Properties predicted by machine learning for possibly hypothetical materials (not calculations):

With ML-HSE06, we obtain for orthorhombic NaAuClF3(081) (space group No. 36) (from the bulk band edges) an ionisation energy of 9.04 eV.

Calculations on tetragonal ScMg4Hf (space group No. 123) with ML-r2SCAN yield a G of 31.9 GPa.

Calculations on a neutral N vacancy in YSiHf2N2 (space group P63/mmc) (N-rich) with ML-r2SCAN yield a formation enthalpy of 4.07 eV.

With ML-r2SCAN, we obtain for (Li,La)O_x-inserted amorphous SiO2/HfO2 at a cation dose of 3.6×10¹⁴ cm⁻² (50% Li, 50% La) (remark: a learned potential made the glass; this method failed a lab check; the HfO2 is largely crystalline) a ΔVt of -0.775 V.

Calculations on tetragonal La2YCu2O4Se2 (space group No. 139) with ML-r2SCAN yield a G of 40.5 GPa.

Calculations on CuAlCoO4 (space group Imma) (at 300 K) with ML-r²SCAN+U yield a κ_L (isotopically pure) of 31.3 W/(m K).

Calculations on amorphous B66Ni15Y14Na5 oxide with ML-r²SCAN+rVV10 (remark: a learned potential made the glass) yield a Young's modulus E of 61 GPa.

Calculations on the (110) surface of Y3W4In (space group Im-3m) with ML-r²SCAN+rVV10 yield a surface energy per unit area of 1.37 J/m2.

With ML-r²SCAN+rVV10 with HSE06 band edges, we obtain for a tetragonal WSi2 (001)/cubic BaS (100) Schottky contact (remark: this method failed a lab check) an n-type Schottky barrier height of 0.79 eV.

With ML-r²SCAN+rVV10 with HSE06 band edges, we obtain for a cubic CoSi2 (110)/tetragonal YPO4 (110) Schottky contact, coincidence cell 2 (remark: this method failed a lab check) an n-type Schottky barrier height of 3.05 eV.

With ML-r²SCAN+rVV10 with HSE06 band edges, we obtain for 1L GaSe on a Ru (0001) electrode (remark: this method failed a lab check) an n-type Schottky barrier height of 0.90 eV.

Calculations on HfIr3 on diamond(111) with ML-r²SCAN with HSE06 band edges (remark: this method failed a lab check) yield an n-type Schottky barrier height of 4.27 eV.